{"formula": "Cu3Cr4Se8", "sg": "R3m", "xc": "ML-r2SCAN", "log-log slope of magnetic moment versus volume": 0.57}
{"formula": "ZrZnCe", "sg": "Pnma", "xc": "ML-r2SCAN", "log-log slope of magnetic moment versus volume": 1.87}
{"formula": "Ti4CoO8", "sg": "P-1", "xc": "ML-r²SCAN+U", "log-log slope of magnetic moment versus volume": 0.26}
{"formula": "Pd5Co4Ti", "sg": "P4/mmm", "xc": "ML-r2SCAN", "log-log slope of magnetic moment versus volume": 0.41}